## La2Zr5Ge5As3Pd4 [Pmmm]
ML-r²SCAN results
bulk modulus: 121 GPa